V3SiB4 in Pmmm by ML-DFT (r2SCAN) => estimated band gap E_g 0.0 eV
non-crystalline Se38Ge28Te23S11 by ML-r2SCAN with HSE06's shift (remark: a learned potential made the glass; this method failed a lab check) => estimated optical band gap (Tauc) 1.2 eV
RbGa4BPt4Rh2 in R-3m, (0001) surface by ML-RPBE => ΔE_N (RPBE) 1.7 eV
YGa3N4 in Cm, temperature: 300 K by ML-DFT (r2SCAN) => isotopically pure lattice thermal conductivity 24 W m-1 K-1